Rough figures, taken from calculations and perturbed at random

1. ferroelectric orthorhombic HfO$_2$, Ti$_\text{Hf}$–Y$_\text{Hf}$: approximate HSE06 association energy for Ti$_\text{Hf}$ (q = 0) + Y$_\text{Hf}$ (q = 0) → (Ti$_\text{Hf}$-Y$_\text{Hf}$) (q = 0) (positive if bound) 0.32 eV